Estimates, from a fitted model

Columns: ML-estimated enthalpy of formation ΔH_f [eV/atom]; ML-estimated thermal conductivity [W/(m K)]; ML-estimated volume per atom [Å³]
In$_{2}$Cu intermetallic: -0.08, 108, 19.9
sodium nitride (NaN) (I4$_{1}$/acd): -0.09, 6.6, 14.7
Rb4Sn3F10: -2.68, 0.89, 20
praseodymium manganese cobalt oxide (Pr$_{2}$Mn$_{3}$Co$_{6}$O$_{15}$): -2.03, 2.57, 10.8
nickel germanide (Ni$_{3}$Ge$_{4}$): -0.27, 28.8, 14.1
Mo$_{2.5}$Pt$_{0.5}$ intermetallic: -0.08, 15.8, 15.4
rhodium iron silicide (Rh$_{2}$FeSi): -0.59, 31.7, 12.9
OsPd intermetallic (P6$_{3}$/mmc): 0.11, 69, 14.2
HgPH$_{3}$O$_{5}$ (P-1): -1.43, 1.29, 10.9
chromium tritelluride: -0.27, 4.24, 27
diboron triselenide (P2$_{1}$/c): -0.23, 8.1, 22
KIBr$_{2}$ (R-3m): -1.10, 0.59, 37
ZrAu$_{3}$ intermetallic: -0.55, 33.9, 17.7
CrV intermetallic: -0.06, 61, 12.6
CoBr3: -0.59, 1.28, 26
DyInTeI4: -1.07, 0.478, 40
K2Mo15O19: -1.74, 3.36, 12.6
magnesium beryllium hydride (MgBe$_{3}$H$_{8}$): -0.11, 8.5, 8.7
potassium sodium platinum chloride (K$_{2}$NaPtCl$_{7}$): -1.49, 0.79, 26
lutetium scandium oxide: -3.91, 3.33, 12.0
W5Br12O7: -1.21, 1.71, 24
Ta2NiSn2F16: -2.88, 0.80, 14.4
Br$_{18}$Co$_{3}$Cs$_{9}$In: -1.60, 0.51, 37
tribarium dinitride: -0.67, 1.12, 28